Estimated by a model fitted to DFT

The Hf_B-Ti_B pair in zinc-blende BAs was studied in surrogate HSE06 (remark: shallow levels aren't counted), where its ε(+2/+1) − E_V equals 0.66 eV.
A complex of phosphorus in place of one silicon atom and a Li_i interstitial in 4H-SiC was studied in surrogate HSE06, where its binding energy (positive if they attract) (Fermi level at the valence band's top) equals -0.43 eV.
Within surrogate HSE06, one B atom in place of a host Ge atom next to F on the Si sublattice in SiGe, ordered as zinc blende (the real alloy is random) (remark: shallow levels aren't counted) is found to have a transition level above valence band (+1/0) of 0.52 eV.
Within ML-estimated HSE06, interstitially diffusing Cr with charge +6 in polar orthorhombic HfO2 is found to have a rate-limiting migration barrier of 2.45 eV.
Within surrogate DFT-HSE06, interstitial vanadium diffusion in bulk 2H-WSe2 (q = +2) is found to have a migration barrier of 1.45 eV.
F substituting for N adjacent to substitutional Si on the N site in cubic BN was studied in ML-predicted HSE06, where its complex binding energy, F_N(+2) + Si_N(0) → F_N–Si_N(+2) equals 0.61 eV.
Sc on Hf's site next to W on Hf's site in HfZrO4 [Pc] (an ordered alloy) was studied in ML-predicted HSE06 (remark: shallow levels aren't counted), where its thermodynamic +1/0 level above the valence band equals 3.25 eV.
Within ML-estimated HSE06, Be on La's site next to interstitial Li in hexagonal La2O3 is found to have an association energy for Be_La(+1) + Li_i(+1) → Be_La–Li_i(+2) of 0.69 eV.
A complex of Na at a Zn site and Sn at a Zn site in zinc-blende ZnSe [F-43m] was studied in estimated HSE06, where its binding energy of the neutral pair equals 1.98 eV.
A N atom at an interstitial site beside Y in place of one Ga atom in alpha-GaN was studied in ML-HSE06, where its association energy for Y_Ga(0) + N_i(0) → Y_Ga–N_i(0) equals 0.32 eV.
Se substituting Co and migrating via a Co vacancy in Co [P63/mmc] (hcp) was studied in ML-r2SCAN, where its migration barrier equals 0.87 eV.
Within ML-predicted HSE06, Mg occupying one Sn site next to a single W atom replacing Sn in rutile SnO2 is found to have a binding energy for all-neutral constituents of 5.04 eV.
Within estimated HSE06, the Li_Si-Li_i complex in β-Si3N4 is found to have a complex binding energy, Li_Si(0) + Li_i(+1) → Li_Si–Li_i(+1) of 0.95 eV.
Within surrogate HSE06, Mn substituting for Ga beside an As atom occupying a P site in zinc-blende GaP (remark: shallow levels aren't counted) is found to have a position of the 0/-1 level above the VBM of 0.71 eV.
Within ML-predicted HSE06, a Ge atom occupying a Ga site next to a Si_Ga substitution in zinc-blende GaAs is found to have a binding energy (positive if they attract) (Ge_Ga(+1) + Si_Ga(+1) → Ge_Ga–Si_Ga(+2)) of -0.29 eV.
Within ML-predicted HSE06, a nearest-neighbor pair of interstitial N and a Mn atom at an interstitial site in Si-I (remark: shallow levels aren't counted) is found to have a thermodynamic +1/0 level above the valence band of 0.6 eV.